Surrogate-model predictions for materials that may not exist.

ZrSnSiO6 (P-31c) by ML-HSE → estimated bandgap energy 5.10 eV
K2O3Zr (Cmcm) by ML-HSE → estimated bandgap energy 5.34 eV
Nb3Sb2C5Br5 (R-3c) by ML-HSE → estimated bandgap energy 0.43 eV
C14H10Li2O6 (P2_1/c) by ML-HSE → estimated bandgap energy 3.65 eV